Estimates, from a fitted model

# ML-estimated bandgap [eV]; ML-estimated dielectric constant ε_∞; ML-estimated energy of formation [eV atom⁻¹]; ML-estimated thermal conductivity [W m⁻¹ K⁻¹]
Ba3O11Y2Zn5 (F-43m) = 3.76 3.8 -2.66 2.09
Zn0.8Cd0.2H2O2 = 4.35 2.6 -1.31 3.26
I5PdTl3 (Pbca) = 1.37 6.9 -0.50 0.477
KHf0.85Zr0.15CuS3 = 1.57 6.5 -1.46 1.11
Ba0.94Cd0.06MgBiF = 0.85 7.5 -1.98 1.91
Ba3As0.2P0.8N = 1.05 9 -0.97 0.90
Bi6MoNi4O16 = 2.52 5.3 -1.38 1.62
CuOPbS = 0.97 9 -0.70 1.27
Rb1.4K0.6InH2Cl5O = 4.67 2.6 -1.59 0.59
Ag3SI0.6Br0.4 = 1.01 6.3 -0.21 0.235
Fe0.16Pb0.84Se = 0.59 14 -0.47 0.60
Te4GeGaAg = 0.85 11 -0.23 1.06
Mg0.41Cd0.59Se = 2.65 5.1 -1.01 2.87
CdSe7TbYYb2 = 1.39 7.3 -1.78 0.91
LiNdSnTe4 = 0.60 10 -0.94 0.73
S2SnSr = 1.95 7.2 -1.45 1.36
Cd0.1In0.9Te0.07P0.93 = 1.29 9 -0.33 7.7
C6CrN6Rb3 = 3.75 2.5 -0.22 1.50
Na0.95Ca0.12Ge1.88Ga0.05N3 = 3.35 4.3 -0.43 9.2
Pr3WO6Cl1.8Br1.2 = 3.38 4.4 -3.04 1.30
Sr2NbIn0.94Bi0.06O6 = 3.48 4.3 -2.91 2.57
K2O8Sn2Zn3 (Aea2) = 3.29 3.2 -1.86 3.11
LuMg2O5 = 4.94 3.3 -2.82 4.77
As3Cs2 = 0.95 6.6 -0.52 0.75
C3B3H4S4 (P21/c) = 3.55 3.7 -0.21 5.6
CdH0.95Ag0.05ClO = 3.99 3.3 -1.25 1.66
F4Ge2O5Sr3 = 5.54 2.6 -3.15 2.00
CsMoSe3Zr = 0.56 8 -1.24 0.86
Ba1.7Mg0.3SmInSe5 = 2.25 6.1 -1.78 0.67
K0.2Cs0.8YbTe3Cd = 1.48 6.2 -1.17 0.67
La2MgO16Sn3Sr6 = 4.52 3.7 -2.96 1.65
Sn0.94Ti0.06O2 = 3.91 4.1 -2.05 40.3